Machine-learning estimates for materials that may not exist (not calculations).

When Li₄ON₂ (Immm, No. 71) is calculated with ML-r²SCAN, the interband ε_2 at 2 eV is 1.98. When intermetallic Mo₃Ir₅ (Amm2, No. 38) is calculated with ML-r²SCAN, the interband ε_2 at 2 eV is 39.7. We ran ML-r2SCAN+rVV10 on the copper indium tin telluride Cu₂InSnTe₄ (I4̄2m, No. 121) and found that its interband ε_2 at 2 eV is 6.54. When intermetallic InZr₂Ni (P4mm, No. 99) is calculated with ML-r²SCAN, the interband ε_2 at 2 eV is 22.1. When intermetallic Ir₂Ag₅Au₅ (Cmce, No. 64) is calculated with ML-r²SCAN, the interband ε_2 at 2 eV is 18.3. We ran ML-r²SCAN on the erbium rhenium silicide ErReSi₃ (P6₃/mmc, No. 194) and found that its interband ε_2 at 2 eV is 18.1. When the molybdenum aluminum boride Mo₅Al₃B (P6₃/mcm, No. 193) is calculated with ML-r²SCAN, the interband ε_2 at 2 eV is 21.6. When the vanadium ruthenium germanide V₃Ru₄Ge (Pmmm, No. 47) is calculated with ML-r²SCAN, the interband ε_2 at 2 eV is 36.0. We ran ML-r²SCAN on intermetallic AuAg₅Zn₂ (Amm2, No. 38) and found that its interband ε_2 at 2 eV is 5.65. We ran ML-r²SCAN on Ca2AgAu4B3 (Cmme) and found that its interband ε_2 at 2 eV is 12.7. When ErW2Zn4 (I4/mmm) is calculated with ML-r²SCAN, the interband ε_2 at 2 eV is 17.6. We ran ML-r²SCAN on intermetallic La₂Y₄Al₄Pt₁₃ (Im3̄m, No. 229) and found that its interband ε_2 at 2 eV is 17.8. We ran ML-r²SCAN on the strontium palladium platinum boride SrPd₃PtB (C2/m, No. 12) and found that its interband ε_2 at 2 eV is 17.9. We ran ML-r²SCAN on the barium antimonide BaSb₁₂ (I4/mmm, No. 139) and found that its interband ε_2 at 2 eV is 25.0. We ran ML-r²SCAN on Ba₂Al₄CuNiPd₂ (Amm2, No. 38) and found that its interband ε_2 at 2 eV is 13.3. When intermetallic NbFeCo₂ (P4/mmm, No. 123) is calculated with ML-r²SCAN, the interband ε_2 at 2 eV is 43.8. We ran ML-r²SCAN on intermetallic YInCuAg (F4̄3m, No. 216) and found that its interband ε_2 at 2 eV is 19.7. We ran ML-r2SCAN+U on Ba4CaFe3O12 (Im-3m) and found that its interband ε_2 at 2 eV is 3.68. We ran ML-r2SCAN+rVV10 on the lead bismuth telluride PbBi₃Te₂ (P3̄m1, No. 164) and found that its interband ε_2 at 2 eV is 43.9. When intermetallic HfTa₂V₃Pd₂ (P4/mmm, No. 123) is calculated with ML-r²SCAN, the interband ε_2 at 2 eV is 26.5. When ScSi2Au (Pmmn) is calculated with ML-r²SCAN, the interband ε_2 at 2 eV is 23.8. We ran ML-r²SCAN on La2Ga12Sb7 (P-6) and found that its interband ε_2 at 2 eV is 34.7. We ran ML-r²SCAN on LaSn4Al (Cmmm) and found that its interband ε_2 at 2 eV is 24.0. We ran ML-r²SCAN on intermetallic Ta₂Cr₂Pd (Fmmm, No. 69) and found that its interband ε_2 at 2 eV is 29.6. We ran ML-r²SCAN on CoPd4Ga3 (R3) and found that its interband ε_2 at 2 eV is 22.2. When Sr3Pt2Pd2 (Immm) is calculated with ML-r²SCAN, the interband ε_2 at 2 eV is 11.0. When Y4MgRu3 (P4/mmm) is calculated with ML-r²SCAN, the interband ε_2 at 2 eV is 14.5. When Ba₂Sr₇Lu₂ZnP₃Au (I4̄m2, No. 119) is calculated with ML-r²SCAN, the interband ε_2 at 2 eV is 7.2. When intermetallic MgAu₆Pd₂ (P3̄m1, No. 164) is calculated with ML-r²SCAN, the interband ε_2 at 2 eV is 11.3. We ran ML-r²SCAN on intermetallic Ca₅Ru₂Pt (I4/mcm, No. 140) and found that its interband ε_2 at 2 eV is 15.9. We ran ML-r²SCAN on intermetallic Zn₂Bi (I4/mmm, No. 139) and found that its interband ε_2 at 2 eV is 26.3. We ran ML-r²SCAN on the silver bismuth selenide Ag₉Bi₆Se₇ (Im3̄m, No. 229) and found that its interband ε_2 at 2 eV is 18.7.